# Approximate values from a learned model (not calculations)

ML-r2SCAN+rVV10 shifted to the HSE06 gap gives AlCsPo2 (space group P4/mmm, #123) a lowest photon energy with direct absorption coefficient α_dir ≥ 10 μm⁻¹ of 2.69 eV.
ML-r2SCAN meta-GGA gives ordered Mg0.25Hg0.25Zn0.5S (space group I-42m, #121) a phonon contribution to the Helmholtz free energy (T = 200 K) of 14.5 meV/atom.
ML-r2SCAN meta-GGA predicts that As4Mg3Ru2 (space group C2/m, #12) has an intensity reflection coefficient at 650 nm of 47.9 %.
ML-r2SCAN meta-GGA gives Sr4Y6GaBi3Sb4 (space group Fm-3m) an atomization energy per atom of 3.94 eV atom⁻¹.
ML-r2SCAN meta-GGA predicts that As2LaO6Tl3 (space group P-3m1, #164) has a r2SCAN gap without SOC of 3.03 eV.
ML-r2SCAN meta-GGA predicts that Fe3GaNaSi2 (space group P1, #1) has a formation energy with SOC of -0.09 eV atom⁻¹.
ML-r2SCAN meta-GGA gives Gd3Tl5(131) surface (space group Cmcm, #63) a mean of the two principal surface stresses (tension positive) of 1.04 N/m.
ML-r2SCAN+rVV10 gives B7H5N3O2 (space group P-1, #2) a pressure coefficient of the band gap dE_g/dP of -97 meV/GPa.